The numbers that follow are not calculations or measurements: all are machine-learned estimates of what the specified method would give. Some random noise has been added.

Q: What is the estimated DFT-HSE06 overall cluster binding energy (all species neutral, positive when more stable than the fully separated parts) for a vacancy whose nearest neighbours include two Ge and two Mg in diamond cubic Si (Fd-3m)? A: about 5.0 eV.
Q: What is the estimated DFT-HSE06 E$_{b}$ for neutral pair from neutral constituents (positive means attraction) for Na on Ge's site next to interstitial Au in diamond-cubic Ge (Fd-3m)? A: 3.27 eV.
The value we adopt for the estimated DFT-HSE06 sequential binding energy (energy with which the preformed neutral cluster holds one further neutral interstitial) of the vacancy-dopant cluster Se4V in Ge with interstitial Cr attached is 1.24 eV.
Modelling a dopant-vacancy complex of composition Bi2Te2V in diamond-cubic Ge (Fd-3m) (remark: all defects neutral) with estimated DFT-HSE06, one finds that the cumulative binding energy is about 7.91 eV.
Within estimated DFT-HSE06, the pairing energy (> 0 is attractive) for neutral defects for substitutional titanium neighboring the zirconium interstitial in elemental silicon comes to 1.9 eV.
